| Formula | Symmetry | Case | Functional | Remark | Acceptor ionization energy (0/-1) [eV] |
|---|---|---|---|---|---|
| BaTaF7 | Pa-3, no. 205 | O replacing F | ML-r²SCAN with HSE06 band edges | further charges may be stable | 3.84 |